Estimated by a model fitted to DFT

Crystal & Space group & Case & Method & Remark & Result \\
\hline
rock-salt MgO & - & 1NN complex of the O_Mg substitutional defect with interstitial Cr & surrogate HSE06 & shallow levels aren't counted & 0/-1 level, VBM-referenced 4.52 eV \\
c-Si & - & complex of an extra, interstitial Co atom and a Cu interstitial & ML-estimated HSE06 & shallow levels aren't counted & +2/+1 level, VBM-referenced 0.55 eV \\
α-Al2O3 & - & Cl_O-Ni_i complex & ML-predicted HSE06 & shallow levels aren't counted & +3/+2 charge-state transition energy above the VBM 2.45 eV \\
wurtzite AlN & - & Hf on Al's site next to interstitial C & ML-predicted HSE06 & shallow levels aren't counted & +3/+2 charge-state transition energy above the VBM 0.83 eV \\
h-BN & - & B on N's site next to Sc on B's site & ML-predicted HSE06 & shallow levels aren't counted & +3/+2 charge-state transition energy above the VBM 0.34 eV \\
monoclinic ZrO2 & - & C replacing a Zr atom next to interstitial Zr & surrogate HSE06 & shallow levels aren't counted & -2/-4 ionization level above the VBM 5.02 eV \\
monoclinic HfO₂ & - & vanadium interstitial adjacent to lanthanum replacing hafnium & estimated hybrid DFT (HSE06) & shallow levels aren't counted & transition level ε(2-/1-) measured from the VBM 5.13 eV \\
4H-SiC & P63mc & Al substituting for C next to the P-on-C substitution & ML-predicted HSE06 & shallow levels aren't counted & +1/0 thermodynamic level (from VBM) 1.13 eV \\
zinc-blende InP & - & Sc_In-Ni_i complex & surrogate HSE06 & shallow levels aren't counted & +1/0 thermodynamic level (from VBM) 0.41 eV \\
bulk 2H-MoS2 & - & In_Mo-N_S complex & surrogate HSE06 & shallow levels aren't counted & transition level above valence band (-1/-2) 0.6 eV \\
hexagonal La2O3 & - & nearest-neighbour pair of the Sc_La substitutional defect and a single Ca atom replacing La & ML-predicted HSE06 & shallow levels aren't counted & (0/-1) level measured from the valence band maximum 0.8 eV \\
crystalline InGaZnO4, with Ga and Zn ordered in rows & - & nearest-neighbour configuration of Sc at a site normally held by Zn and a vacant Ga site & ML-estimated HSE06 & shallow levels aren't counted & +1/-1 level relative to the VBM 1.29 eV \\
beta-Ga2O3 & C2/m & empty O lattice site with a single Cu interstitial as its nearest neighbour & estimated HSE06 & shallow levels aren't counted & ε(+1/-1) − E_V 4.13 eV \\
wurtzite GaN & - & F on N's site next to W on Ga's site & ML-predicted HSE06 & shallow levels aren't counted & +2/+1 ionization level above the VBM 1.97 eV \\
C & Fd-3m & I at a site normally held by C and one Sn atom in place of a host C atom on neighbouring sites & ML-predicted HSE06 & shallow levels aren't counted & transition level for 0/-1 relative to the VBM 4 eV \\
tetragonal SrTiO3 & - & 1NN complex of an interstitial Cl atom with W substituting for Ti & ML-predicted HSE06 & shallow levels aren't counted & thermodynamic +3/+2 level above the valence band 1.63 eV \\
rhombohedral LaAlO3 & R-3c & substitutional In on the La sublattice paired with a vacancy on the La site & ML-predicted HSE06 & shallow levels aren't counted & transition level for 0/-1 relative to the VBM 0.48 eV \\
zinc-blende CdTe & - & In_Cd-Si_Te pair & estimated HSE06 & shallow levels aren't counted & location of ε(+1/-1) above the valence band edge 0.41 eV \\
anatase TiO2 & I41/amd & oxygen vacancy next to a Ni_i interstitial & estimated HSE06 & shallow levels aren't counted & transition level above valence band (+4/+3) 2.24 eV \\
wurtzite BeO & P63mc & Ca on Be's site next to W on Be's site & ML-estimated HSE06 & shallow levels aren't counted & +1/0 charge-state transition energy above the VBM 5.82 eV \\
ZrSiO4 & I41/amd & Ga on O's site next to Ti on Zr's site & estimated HSE06 & shallow levels aren't counted & +5/+3 ionization level above the VBM 1.51 eV \\
low quartz (SiO2) & - & beryllium interstitial paired with a sodium atom at an interstitial site & surrogate HSE06 & shallow levels aren't counted & position of the +1/-1 level above the VBM 6.78 eV \\